Machine-learning estimates, not calculations

Q: What does ML-estimated r2SCAN+rVV10 give for the orthorhombic Cu3Sn(021)/tetragonal VNi3(101) interface?
A: The work of separation is 3.84 J/m².

Q: What does ML-estimated r2SCAN+rVV10 give for the corundum-type Cr2O3(0001)/rhombohedral AlF3(10-11) interface?
A: The work of separation is 1.09 J/m².

Task: estimate the ML-estimated r2SCAN+rVV10 result for Fm-3m LaMg3(110) on P42/mnm TiO2(101) (remark: this method failed a lab check: work of separation).
Answer: work of separation 2.09 J/m²

Task: estimate the ML-estimated r2SCAN+rVV10 result for the orthorhombic Nb2C(100)/marcasite-type OsSb2(010) interface (remark: this method failed a lab check: work of separation).
Answer: work of separation 2.41 J/m²

Q: What does ML-estimated r2SCAN+rVV10 give for the cubic BaSe(100)/B1 NaI(110) interface?
A: The work of separation is 0.31 J/m².

Task: estimate the ML-estimated r2SCAN+rVV10 result for P4/mmm NbRu(101) on P-3m1 Ag2F(10-10).
Answer: work of separation 2.88 J/m²

Task: estimate the ML-estimated r2SCAN+rVV10 result for the rhombohedral Ni3C(10-14)/rhombohedral CuRhO2(10-14) interface (remark: this method failed a lab check: work of separation).
Answer: work of separation 3.01 J/m²

Task: estimate the ML-estimated r2SCAN+rVV10 result for the monoclinic MgWO4(110)/cubic ZrO2(110) interface.
Answer: work of separation 2.54 J/m²

Q: What does ML-estimated r2SCAN+rVV10 give for the rhombohedral CaMgC2O6(10-11)/cubic Rb2Se(111) interface?
A: The work of separation is 0.55 J/m².

Task: estimate the ML-estimated r2SCAN+rVV10 result for the fluorite-type DyH2(111)/hexagonal Ta2GaC(0001) interface.
Answer: work of separation 2.7 J/m²

Task: estimate the ML-estimated r2SCAN+rVV10 result for the tetragonal Fe2B(101)/tetragonal BaNb4O6(100) interface.
Answer: work of separation 3.41 J/m²

Q: What does ML-estimated r2SCAN+rVV10 give for the WC-type ZrTe(10-10)/cubic HoTe(100) interface?
A: The work of separation is 0.67 J/m².